Compound	Symmetry	Case	Functional	Remark	Result
monoclinic Ga2IrO12V3	P2_1/c	-	ML-r²SCAN	without LO-TO splitting	highest zone-center phonon frequency 955 cm-1
triclinic GeSeTl2	P-1	-	ML-r2SCAN+rVV10	-	mean lattice thermal conductivity with one isotope of each element at 300 K by the Boltzmann equation in r2SCAN 0.45 W/(m K)
monoclinic Br8Ce2Li	C2/m	-	ML-r2SCAN+rVV10	-	predicted band gap 0.00 eV
β-Al0.5In0.25Ga1.25O3–β-(Al0.25Ga0.75)2O3 heterointerface, coherently strained to (010)-oriented β-AlGaO3	-	-	an ML model of a dielectric-dependent hybrid + spin-orbit coupling	this method failed a lab check	electron barrier from the first layer into the second 0.33 eV
ZrMo3N6	P63/mcm	-	ML-r²SCAN	-	bulk modulus 272 GPa
Ge/In0.25Al0.75As on GaAs(001)	-	-	ML-HSE06 + spin-orbit coupling	this method failed a lab check	hole barrier from the first layer into the second 0.92 eV
hexagonal La4MnOS6	P6_3mc	La and Mn on each other's sites, charge: 0	ML-r²SCAN	-	energy to exchange two nearby atoms 1.81 eV
ZnMo2W2S8	P-1	(1-21) surface	ML-r²SCAN	-	adsorption energy of O by r2SCAN 0.51 eV